Approximate values: calculated results with some random noise added.

Checked the approximate DFT-HSE06 transition level ε(−/2−) measured from the VBM for a complex of a titanium dopant on a hafnium site and a hafnium vacancy in o-HfO2 (No. 29) (remark: the host may rearrange around Ti_Hf–v_Hf(-1); Ti_Hf–v_Hf can rearrange into a lower defect) and got about 1.83 eV.
With approximate DFT-HSE06, the transition level ε(+/0) measured from the VBM for Mn on Ga's site next to Si on Ga's site in wurtzite GaN (P63mc) is about 0.6 eV.
For the transition level ε(2+/+) measured from the VBM for a complex of a strontium dopant on a hafnium site and an yttrium dopant on a hafnium site in ferroelectric orthorhombic HfO2 (remark: the host may rearrange around Sr_Hf–Y_Hf(+2); the host may rearrange around Sr_Hf–Y_Hf(+1)), the approximate PBE0 value is 0.82 eV.
Property: transition level ε(+/0) measured from the VBM; system: a complex of a fluorine dopant on an oxygen site and an oxygen vacancy in cubic Sc2O3 (No. 206); approximate DFT-r2SCAN value: about 4.2 eV.
The predicted transition level ε(0/2−) measured from the VBM for Mg on Al's site next to Sr on La's site in rhombohedral LaAlO3 (R-3c), using approximate DFT-r2SCAN, is -0.6 eV.
